Formula & Space group & Case & Functional & Remark & Result \\
\hline
Re2Si3Ru & P3 & - & ML-HSE06 & - & ε$_{inf}$ 19.8 \\
NiBi2 on SiGe(001) & - & - & ML-r2SCAN & - & interface energy 0.36 J/m2 \\
TaMo2O8 & Cm & (24-1) surface & ML-r2SCAN & - & γ$_{surf}$ 0.55 J/m2 \\
orthorhombic MoRe$_6$Os$_3$ & Amm2, No. 38 & - & ML-r2SCAN & - & formation energy from the elements -0.04 eV per atom \\
Ba$_2$ZnAs$_2$(010) covered by Ti$_2$C(111) & - & - & ML-r²SCAN+rVV10 & this method failed a lab check & ideal work of separation 1.61 J/m2 \\
Sc2RhCu & Cmmm & - & ML-r2SCAN & - & ρ(300 K) 14.1 uOhm cm \\
tetragonal BaPd$_6$B$_4$ & I4, No. 79 & - & ML-r2SCAN & - & incompressibility 138 GPa \\
ZnS(110) with a Ru$_2$Si overlayer & - & - & ML-r2SCAN & - & interface energy 1.39 J/m2 \\